{"compound": "Ba3Y2Zn5O11", "space_group": "F-43m", "method": "ML-r2SCAN meta-GGA", "electron effective mass [m_e]": 0.41}
{"compound": "Hg11Ga4P4Cl16", "space_group": "C2/m, monoclinic", "method": "ML-r2SCAN+rVV10", "electron effective mass [m_e]": 0.54}
{"compound": "K6Mg3Ag4Sn2Te10", "space_group": "Ibam, orthorhombic", "method": "ML-r2SCAN+rVV10", "electron effective mass [m_e]": 0.56}
{"compound": "AgNbO4", "space_group": "P-1, triclinic", "method": "ML-r2SCAN meta-GGA", "electron effective mass [m_e]": 1.88}
{"compound": "LaMoN3", "space_group": "R3c, rhombohedral", "method": "ML-r2SCAN meta-GGA", "electron effective mass [m_e]": 0.99}
{"compound": "TlMnCl2F", "space_group": "P2_1/m, monoclinic", "method": "ML-r2SCAN+rVV10", "electron effective mass [m_e]": 0.83}
{"compound": "AgAc4AuO8", "space_group": "Cmmm, orthorhombic", "method": "ML-r2SCAN meta-GGA", "electron effective mass [m_e]": 0.99}
{"compound": "K2Cr2PbS6", "space_group": "C2/m, monoclinic", "method": "ML-r2SCAN meta-GGA", "electron effective mass [m_e]": 1.82}
{"compound": "Ti3V10O16", "space_group": "Pm-3n, cubic", "method": "ML-r2SCAN+U", "electron effective mass [m_e]": 4.8}
{"compound": "SiV4Te4S4", "space_group": "Cc, monoclinic", "method": "ML-r2SCAN meta-GGA", "electron effective mass [m_e]": 2.48}
{"compound": "BaB2TeO6", "space_group": "R-3, rhombohedral", "method": "ML-r2SCAN meta-GGA", "electron effective mass [m_e]": 1.25}
{"compound": "K2NaFe(CN)6", "space_group": "P21/c", "method": "ML-r2SCAN meta-GGA", "electron effective mass [m_e]": 27.1}
{"compound": "Hg7CaIr2O12", "space_group": "R32, rhombohedral", "method": "ML-r2SCAN meta-GGA", "electron effective mass [m_e]": 2.51}
{"compound": "Tm4Ta3Ti4SbO24", "space_group": "P2/c, monoclinic", "method": "ML-r2SCAN meta-GGA", "electron effective mass [m_e]": 3.2}
{"compound": "H12C10N2O", "space_group": "P21/c", "method": "ML-r2SCAN+rVV10", "electron effective mass [m_e]": 4.8}
{"compound": "ordered K1.5Rb1.5PaTe4", "space_group": "I-4c2, tetragonal", "method": "ML-r2SCAN+rVV10", "electron effective mass [m_e]": 10.4}
{"compound": "Ba5Zr2Sb2S12", "space_group": "P-6, hexagonal", "method": "ML-r2SCAN+rVV10", "electron effective mass [m_e]": 1.15}
{"compound": "CdNi2F6", "space_group": "P-31m", "method": "ML-r2SCAN+U", "electron effective mass [m_e]": 0.50}
{"compound": "AgBi5Se8", "space_group": "F-43m, cubic", "method": "ML-r2SCAN+rVV10", "electron effective mass [m_e]": 0.44}
{"compound": "CsKPaTlS4", "space_group": "C2, monoclinic", "method": "ML-r2SCAN+rVV10", "electron effective mass [m_e]": 13.8}
{"compound": "Hg2Zn2Te3S", "space_group": "C2", "method": "ML-r2SCAN+rVV10", "electron effective mass [m_e]": 0.075}
{"compound": "BaScSiO4F", "space_group": "C2/c, monoclinic", "method": "ML-r2SCAN meta-GGA", "electron effective mass [m_e]": 2.77}
{"compound": "Sr2InSbSe5", "space_group": "Cmc2_1, orthorhombic", "method": "ML-r2SCAN meta-GGA", "electron effective mass [m_e]": 0.29}
{"compound": "C26H36N4O8Zn", "space_group": "P-1", "method": "ML-r2SCAN+rVV10", "electron effective mass [m_e]": 9.8}
{"compound": "Cs2HfICl5", "space_group": "I4mm", "method": "ML-r2SCAN+rVV10", "electron effective mass [m_e]": 2.12}
{"compound": "Cs3ZnH5", "space_group": "I4/mcm, tetragonal", "method": "ML-r2SCAN meta-GGA", "electron effective mass [m_e]": 0.84}
{"compound": "LaAlSe3", "space_group": "R-3m", "method": "ML-r2SCAN+rVV10", "electron effective mass [m_e]": 0.48}
{"compound": "Cd3InAg4Bi3F22", "space_group": "P-6, hexagonal", "method": "ML-r2SCAN meta-GGA", "electron effective mass [m_e]": 1.07}
{"compound": "BiMgSbO6", "space_group": "P4_2nm, tetragonal", "method": "ML-r2SCAN meta-GGA", "electron effective mass [m_e]": 0.264}
{"compound": "CuSc3O6", "space_group": "R3, rhombohedral", "method": "ML-r2SCAN meta-GGA", "electron effective mass [m_e]": 12.6}
{"compound": "GeNb2O6", "space_group": "Cc", "method": "ML-r2SCAN+rVV10", "electron effective mass [m_e]": 2.76}
{"compound": "Sr2CeNpP4", "space_group": "P2/m, monoclinic", "system": "carriers: electrons", "method": "ML-HSE06 with spin-orbit coupling where it matters, over all directions", "electron effective mass [m_e]": 9.6}